At the ML-r²SCAN+rVV10 level, an Os(0001)/VN(110) (rock salt type) stack (remark: this method failed a lab check) shows an interface separation energy of 4.25 J/m^2.
At the ML-hybrid DFT (HSE06) level, FeVO(PO4) [C2/c] shows an E_f of -2.32 eV/atom.
According to ML-r²SCAN+rVV10, the Y₂CaTe₄ (0 0 1) surface [Pnma] has an E_surf of 0.59 J/m^2.
At the ML-DFT (r2SCAN) level, a-SiO₂/(Mg,Tm)O_x/a-HfO₂ (Mg:Tm = 50:50 in the interlayer) (remark: a learned potential made the glass; this method failed a lab check; the HfO2 is largely crystalline) shows a V_t shift of -0.286 V.
At the ML-DFT (r2SCAN) level, Hf₃Ni₂Cu [Cmmm] shows a modulus of rigidity (G) of 43.4 GPa.
According to ML-r²SCAN+rVV10, Ti₃VNi₂Sb₃Au₃ [P3m1] has a modulus of rigidity (G) of 45.0 GPa.
According to ML-PBEsol+U, Sr₃V₅H₂Se₇O₄ [R3m] has an ε_∞ of 8.9.
According to ML-B3LYP, Cu₂UO₂(AsO₄)₂ [C2/m] has a total (electronic + ionic) dielectric constant of 8.2.
At the ML-DFT (r2SCAN) level, a dilute Ta solute in Lu [P6/mmm] shows an impurity solution energy relative to its pure element of 1.24 eV.
According to ML-r²SCAN+rVV10 with HSE06 band edges, TiSb₂(110) deposited on Ba₂MgWO₆(100) (remark: this method failed a lab check) has an electron injection barrier of 0.64 eV.
At the ML-r²SCAN+rVV10 level, Pd(001) on BaO-ended BaTiO3(001) (cubic perovskite structure) (remark: this method failed a lab check) shows an interface separation energy of 0.96 J/m^2.
At the ML-DFT (PBEsol) level, the HfTiNi₂H₆ (1 1 3) surface [Amm2] shows an E_surf of 1.47 J/m^2.
According to ML-DFT (r2SCAN), Li₂SmLaFe₂H₁₂ [I4̄2d] (temperature: 300) has an isotropic average of the lattice thermal conductivity tensor at room temperature without isotopic disorder (phonon Boltzmann equation, r2SCAN meta-GGA) of 3.3 W/(m·K).
At the ML-DFT (r2SCAN) level, Gd₃P₂C₆ [I4/mmm] shows an E_f of -0.46 eV/atom.
At the ML-r²SCAN+rVV10 level, the tellurium–gold anti-site defect pair in AuGe₂Te₂ [C2/c] (charge: 0) shows a site-exchange energy for two neighboring atoms of 1.11 eV.
According to ML-DFT (r2SCAN), RhPt₃Al₂ [Pmc2₁] has a bare plasma frequency ω_pl of 3.23 eV.
According to ML-DFT (r2SCAN), SiH₃₂C₂₄Se₄S₃ [P1̄] has a total (electronic + ionic) dielectric constant of 4.39.
At the ML model of a dielectric-dependent hybrid with spin–orbit coupling level, PbTiO₃/K₀.₅Na₀.₅TaO₃ grown on NdGaO₃(001) (remark: this method failed a lab check) shows a hole barrier from the first layer into the second layer of 1.46 eV.
At the ML-r²SCAN+U level, La₂CoPdO₆ [P2₁/c] shows a hole effective mass m_p* of 1.82 m₀.
According to ML-DFT (r2SCAN), a-Sr₅₂Zr₂₀Pd₁₇Ti₁₁ (remark: a learned potential made the glass) has a density of 4.10 g/cm³.
At the ML-DFT (r2SCAN) level, SrPtAl3 [Pnma] shows a bare plasma frequency ω_pl of 3.54 eV.
At the ML-DFT (r2SCAN) level, a film of Sr₃Hf on a-SiO₂ (remark: a learned potential made the glass; this method failed a lab check) shows a gate electrode EWF of 2.89 eV.
At the ML-r²SCAN, quasi-harmonic to first order level, PdNb [P2/m] shows a mean linear thermal expansion coefficient at room temperature from r2SCAN of 8.9 ×10⁻⁶ K⁻¹.
According to ML-DFT (r2SCAN), the CaCuAl (1 0 0) surface [F4̄3m] has a work function of 3.09 eV.
According to ML-DFT (r2SCAN), Ra2NaB4ClO12 [P1] has a conduction-band effective mass of 0.96 m₀.
According to ML-DFT (r2SCAN), CaYRh₂As₂ [Cm] has an incompressibility of 102 GPa.
According to ML-r²SCAN+rVV10, the antimony–nickel anti-site defect pair in Ni₅Sb [Cmme] (charge: 0) has a site-exchange energy for two neighboring atoms of 1.86 eV.
At the ML-hybrid DFT (HSE06) level, Na₂FeO₃ [P1̄] shows an estimated energy band gap of 2.48 eV.
At the ML-DFT (r2SCAN) level, LiSnN [P-3m1] shows an incompressibility of 48.4 GPa.
At the ML-r²SCAN with HSE06 band edges level, Al_S in K₂Zn₁₃S₁₄ [P4̄m2] (remark: further charges may be stable) shows an acceptor ionization energy (-/0) of 2.02 eV.
At the ML-HSE06 with spin–orbit coupling level, Al₀.₃₇₅Ga₀.₆₂₅As₀.₄₃₇₅Sb₀.₅₆₂₅/AlAsSb (93.75% Sb) grown on InAs(001) (remark: this method failed a lab check) shows a hole barrier from the first layer into the second layer of 0.18 eV.
According to ML-DFT (r2SCAN), BaLaAg4 [Pmmm] has an electron-phonon resistivity at 300 K of 34.7 μΩ-cm.